Within ML-r2SCAN+rVV10, AsS3 in R-3c is found to have a predicted minimum direct energy gap of 1.78 eV.

Within ML-DFT-HSE06, Cd2Cu2Si2B2O13 in C2 is found to have a predicted minimum direct energy gap of 2.17 eV.

TlCaMnCl5 in C2/c was studied in ML-r2SCAN+U+rVV10, where its predicted minimum direct energy gap equals 4.67 eV.

Within ML-DFT-HSE06, Rb2PdMoS4 in Fddd is found to have a predicted minimum direct energy gap of 1.46 eV.